Estimates for ideal, clean interfaces

With ML-r2SCAN+rVV10, we obtain for an YF₃ (101) [Pnma]/Ag₂BaGeS₄ (100) [I-42m] stack a work of separation of 0.65 J m-2.
Calculations on the Cu (111)/TiSi (001) (FeB type) interface with ML-r2SCAN+rVV10 (remark: this method has passed no lab check, and failed one on pairs that react) yield a work of separation of 2.85 J m-2.
Calculations on Fm-3m NaF(100) on P4/nmm ThOTe(001) with ML-r2SCAN+rVV10 yield a work of separation of 0.2 J m-2.
With ML-r2SCAN+rVV10, we obtain for Fm-3m Rb2S(110) on F-43m ZnTe(110) a work of separation of 0.48 J m-2.
Calculations on R-3m Ba3V2O8(01-12) on Pnma CaSnO3(001) with ML-r2SCAN+rVV10 yield a work of separation of 1.24 J m-2.
Calculations on Pnma Ni2Si(101) on I-42d AgAlSe2(110) with ML-r2SCAN+rVV10 (remark: this method failed a lab check: work of separation) yield a work of separation of 1.52 J m-2.
Calculations on a TiRe (111) [Pm-3m]/Ba₄Sb₂O (001) [I4/mmm] stack with ML-r2SCAN+rVV10 (remark: this method failed a lab check: work of separation) yield a work of separation of 1.7 J m-2.
Calculations on a KLaTe₂ (10-11) [R-3m]/PbS (110) [Fm-3m] stack with ML-r2SCAN+rVV10 yield a work of separation of 0.42 J m-2.
With ML-r2SCAN+rVV10, we obtain for an YB₂ (11-20) [P6/mmm]/ZrGe₂ (021) [Cmcm] stack a work of separation of 2.26 J m-2.
With ML-r2SCAN+rVV10, we obtain for a TiSi (210) [Pnma]/MgPd (100) [Pm-3m] stack a work of separation of 2.95 J m-2.
With ML-r2SCAN+rVV10, we obtain for the Pb (001)/Ta₂O₅ (100) (B-type pentoxide type) interface (remark: this method failed a lab check: a work of adhesion's change between two substrates) a work of separation of 0.43 J m-2.
Calculations on Pm-3m NdZn(100) on P63/mmc Tl(0001) with ML-r2SCAN+rVV10 yield a work of separation of 1.6 J m-2.